Estimates, from a fitted model

Table. ML-estimated conductivity effective mass of electrons [m_e].
GaAs$_{0.11}$P$_{0.89}$ = 0.31
gadolinium dichloride (GdCl$_{2}$) = 1.7
Cs6MnCd3Se7 = 0.34
CsIn$_{3}$Se$_{5}$ (cesium indium selenide) = 0.23
IrBr$_{4}$ (iridium bromide) = 2.4
Hg$_{3}$Ge$_{6}$N$_{10}$ = 0.19
TlIn$_{5}$Se$_{8}$ (thallium indium selenide) = 0.23
SbSnBr$_{0.7}$I$_{0.3}$ = 0.25
SeClSb = 0.46
Co$_{2}$AgBr$_{5}$ (cobalt silver bromide) = 6.8
K$_{3}$Hf$_{2}$Sb$_{3}$O$_{13}$ = 0.47
PtSe (platinum selenide) = 0.78
Pb$_{0.94}$Eu$_{0.06}$Te (lead europium telluride) = 0.069
KSe = 0.47